Learned estimates of DFT results for materials that may not exist (not calculations).

* P-3m1 HfSe2(0001) on P63/mmc InGaO3(11-20): ML-r2SCAN+rVV10 with HSE06 band edges valence offset (film less substrate) 0.80 eV
* Sc4Cs3Se8 in C2/m, No. 12: ML-HSE estimated band gap 0.12 eV
* amorphous Ti0.9Sn0.1O2 on GaN: ML-r2SCAN with hybrid band edges (remark: a learned potential made the glass; this method failed a lab check) electron barrier 0.52 eV
* Se0.73Te0.21Ge0.06 glass: ML-r²SCAN (remark: a learned potential made the glass) static dielectric constant 13.8
* NaZnSb in Pbca, Sb vacancy: ML-HSE (remark: further charges may be stable) transition level above valence band (0/-1) 0.44 eV
* Ni3Mo on amorphous SiO2: ML-r²SCAN (remark: a learned potential made the glass; this method failed a lab check) effective work function 4.36 eV
* tetragonal Ag2BaGeS4(001)/cubic MgSe(100) heterojunction: ML-r2SCAN+rVV10 with HSE06 band edges valence offset (film less substrate) 0.18 eV
* SnZrY2O6 in C2, No. 5: ML-r²SCAN bulk modulus 124 GPa
* monolayer arsenene on Tl(0001): ML-r2SCAN+rVV10 with HSE06 band edges (remark: this method failed a lab check) electron barrier 0.49 eV
* Nb3KO8 in P21/c, No. 14: ML-r2SCAN, quasi-harmonic to first order mean linear thermal expansion at 300 K by r2SCAN 9.1 10⁻⁶/K
* silicon aluminum oxynitride glass (Al/(Si+Al) = 0.38, N/(N+O) = 0.28): ML-r²SCAN (remark: a learned potential made the glass) formation energy -2.38 eV/atom
* LuMgLiSe3 in Cmcm, No. 63: ML-r2SCAN+rVV10 hole mass 0.76 m_e